NaBaZr2F11 (space group I4/m, No. 87), at T = 300 K by ML-r2SCAN => κph ∥ c 1.71 W/(m·K)
BaBiNiS3 (space group P-43m, No. 215) by ML-r2SCAN => d ln μ/d ln V of the magnetic moment μ 0.44
CaP (space group Pbca, No. 61) by ML-r2SCAN+rVV10 => Pugh ratio (K/G) 1.60
Pd14ZnAg (space group Amm2, No. 38) by ML-r2SCAN => ħω_p (max) 4.82 eV